| crystal | space group | case | theory | remark | result |
|---|---|---|---|---|---|
| Fe69Zr9Cu16Mo6 glass | - | - | ML-r2SCAN | a learned potential made the glass | ΔE_f 0.16 eV atom⁻¹ |
| YCu2Zn3 | P6/mmm | - | ML-r2SCAN | - | predicted energy band gap 0.00 eV |
| InP | F-43m, cubic | In–P exchange defect, charge: 0 | ML-r2SCAN | - | formation energy of a close antisite pair 3.70 eV |
| SrPtS2 | Cmcm | - | ML-HSE06 | - | predicted energy band gap 1.09 eV |
| HoBi2O4Cl | P4/mmm, tetragonal | - | ML-r2SCAN | - | effective mass of holes 1.07 m_0 |
| Ba2SbI | R-3m, rhombohedral | - | ML-HSEsol | - | static dielectric constant ε_0 12.8 |
| a-SiO2/(Sm,Tc)O_x/a-HfO2 (Sm:Tc = 50:50 in the interlayer) | - | - | ML-r2SCAN | a learned potential made the glass; this method failed a lab check; the HfO2 is largely crystalline | ΔV_T -0.360 V |
| Li2MoS4 (2L) | - | - | ML-r2SCAN+rVV10 | this method failed a lab check | ideal work of separation 0.193 J m⁻² |
| CdRuTeO6 | P2_1, monoclinic | at 300 K | ML-r2SCAN | - | κ_L (isotopically pure) 5.8 W/(m K) |
| K3Tl3SrI8 | R-3m, rhombohedral | - | ML-r2SCAN+rVV10 | - | effective mass of holes 1.57 m_0 |
| Sr2Ga3Fe11Co15Ag3 | P6_3/mmc, hexagonal | - | ML-r2SCAN | - | unscreened plasma frequency 3.67 eV |
| Hf2SbTe | P4/mmm | - | ML-r2SCAN | - | E_f -0.49 eV atom⁻¹ |
| KTlH2Se | Pnma, orthorhombic | - | ML-r2SCAN | - | shear modulus of elasticity 6.4 GPa |
| Ag2BeSiSe4 | I-4, tetragonal | aluminum at the beryllium position | ML-DD-RSH-CAM | further charges may be stable | (+1/0) charge transition level above the VBM 2.86 eV |
| Na2Ti4O9 | C2/m, monoclinic | - | ML-HSE06 | - | predicted energy band gap 4.78 eV |
| K2ScInTe4 | P1, triclinic | - | ML-r2SCAN and r2SCAN+rVV10 | - | optical dielectric constant 5.87 |